Calculated results with some random noise added

crystal & symmetry & system & functional & result \\
\hline
θ-Al$_2$O$_3$ & C2/m & diffusion of interstitial Pd, net charge 0 & approximate r2SCAN & migration barrier (along [0 1 0]) 0.69 eV \\
fluorite-type CaF$_2$ & Fm-3m & diffusion of interstitial Cl, singly positive & approximate HSE06 & migration barrier (in all three dimensions) 1.49 eV \\
β-Ga$_2$O$_3$ & C2/m & diffusion of interstitial H, singly positive & approximate r2SCAN & migration barrier (along [0 1 0]) 0.22 eV \\